ML-r²SCAN gives Na2Ga2GeS6(011) (Fdd2, no. 43) a surface energy of 0.38 J/m².
ML-DD-RSH-CAM gives Hg(Se) in MgHgSe2 (Cm, no. 8) (remark: further charges may be stable) a transition level above valence band (0/-1) of 2.12 eV.
ML-r²SCAN predicts that Na4NbO5 (P-1) has a hole mass of 13.4 m_e.
ML-r2SCAN+rVV10 predicts that R-3m TlBiTe2(10-14) on Cmc21 BaMgF4(010) (remark: this method failed a lab check) has a work of separation of 0.31 J/m².